Properties predicted by machine learning for known or invented materials (not simulated directly)

With an ML model of the study of adsorption in HSE06 (starting from r2SCAN's structures), we obtain for the ordered CaIn0.5Ga0.5(100) surface (Fm-3m, No. 225) an adsorption energy of H by HSE06 of -0.4 eV. Calculations on the (010) surface of SeMo (Cmmm) with ML-BEEF-vdW, on RPBE's structures yield an adsorption energy of N by BEEF-vdW of 1.5 eV. With ML-DFT (r2SCAN), we obtain for the Cu2As(10-10) surface (P6_3/mmc, No. 194) an adsorption energy of H2O by r2SCAN of -0.3 eV. With an ML model of the study of adsorption in HSE06+D4 (starting from r2SCAN's structures), we obtain for the Pd2Co2Si(0001) surface (P-3m1, No. 164) an adsorption energy of O by HSE06+D4 of 2.2 eV. Calculations on the (001) surface of Cu2MgAlS4 (I-42m) with an ML model of the study of adsorption in HSE06+D4 (starting from r2SCAN+rVV10's structures) yield an adsorption energy of CO by HSE06+D4 of -0.6 eV. Calculations on the CoGeS3(112) surface (I4_1/amd, No. 141) with ML-RPBE yield an adsorption energy of N by RPBE of 1.5 eV. Calculations on the Al11MnTi4(111) surface (I4/mmm, No. 139) with ML-DFT (r2SCAN) yield an adsorption energy of S by r2SCAN of -2.4 eV. Calculations on the ErGeGa(012) surface (Pnma, No. 62) with ML-DFT (r2SCAN) yield an adsorption energy of H by r2SCAN of -0.3 eV. Calculations on the Ni3CuIn2MgHf(20-1) surface (Pm, No. 6) with ML-RPBE yield an adsorption energy of CO by RPBE of -1.5 eV. With ML-RPBE, we obtain for the Au2TlKTe2(01-12) surface (P-3m1, No. 164) an adsorption energy of H by RPBE of 0.6 eV. With ML-BEEF-vdW, on RPBE's structures, we obtain for the ZrMo2C2(001) surface (Immm, No. 71) an adsorption energy of CO by BEEF-vdW of -2.1 eV. Calculations on the (10-11) surface of Os2PdRe4 (R-3m) with an ML model of the study of adsorption in HSE06 (starting from r2SCAN's structures) yield an adsorption energy of S by HSE06 of -2.8 eV. With an ML model of the study of adsorption in HSE06 (starting from r2SCAN's structures), we obtain for the (100) surface of TiTa2Ir9 (I-43m) an adsorption energy of H by HSE06 of -1.0 eV. With ML-RPBE, we obtain for the Ni5Sr(10-10) surface (P6/mmm, No. 191) an adsorption energy of O by RPBE of -1.1 eV. With an ML model of the study of adsorption in HSE06 (starting from r2SCAN's structures), we obtain for the GaMn(110) surface (P4/mmm, No. 123) an adsorption energy of H2O by HSE06 of -0.3 eV. Calculations on the Cr3Mo(100) surface (Fm-3m, No. 225) with ML-DFT (r2SCAN) yield an adsorption energy of C by r2SCAN of 0.7 eV.